{"compound": "monoclinic Ta2Se3(10-1) deposited on hexagonal InN(0001)A", "method": "ML-r2SCAN+rVV10", "remark": "this method failed a lab check", "work of separation [J/m²]": 1.3}
{"compound": "orthorhombic BaB2Se6(001) deposited on hexagonal CdSe(10-10)", "method": "ML-r2SCAN+rVV10", "remark": "this method failed a lab check", "work of separation [J/m²]": 0.3}
{"compound": "face-centered cubic Al(111) deposited on tetragonal KAgO(101)", "method": "ML-r2SCAN+rVV10", "remark": "this method failed a lab check", "work of separation [J/m²]": 1.1}
{"compound": "B1 LaBi(100) deposited on rhombohedral Sb2TeSe2(0001)", "method": "ML-r2SCAN+rVV10", "remark": "this method failed a lab check", "work of separation [J/m²]": 0.4}
{"compound": "rhombohedral Ga2O3(0001) deposited on tetragonal TaAs(001), fit 2", "method": "ML-r2SCAN+rVV10", "remark": "this method failed a lab check", "work of separation [J/m²]": 3.0}
{"compound": "monoclinic La2SiO5(100) deposited on trirutile-type Bi2MgO6(110)", "method": "ML-r2SCAN+rVV10", "remark": "this method failed a lab check", "work of separation [J/m²]": 1.3}
{"compound": "orthorhombic Sr2In2O5(100) deposited on hexagonal MgTe(10-10)", "method": "ML-r2SCAN+rVV10", "remark": "this method failed a lab check", "work of separation [J/m²]": 1.9}
{"compound": "orthorhombic SrCaSn(100) deposited on monoclinic In6S7(100)", "method": "ML-r2SCAN+rVV10", "remark": "this method failed a lab check", "work of separation [J/m²]": 1.4}
{"compound": "rhombohedral IrF3(0001) deposited on hexagonal GaN(0001)A", "method": "ML-r2SCAN+rVV10", "remark": "this method failed a lab check", "work of separation [J/m²]": 3.3}
{"compound": "trigonal MgBr2(0001) deposited on hexagonal Ru(10-10), fit 2", "method": "ML-r2SCAN+rVV10", "remark": "this method failed a lab check", "work of separation [J/m²]": 0.6}
{"compound": "fcc Cu(110) deposited on hexagonal WS2(0001)", "method": "ML-r2SCAN+rVV10", "remark": "this method failed a lab check", "work of separation [J/m²]": 1.0}
{"compound": "orthorhombic Ca2SnO4(010) deposited on rhombohedral KPrO2(0001)", "method": "ML-r2SCAN+rVV10", "remark": "this method failed a lab check", "work of separation [J/m²]": 0.8}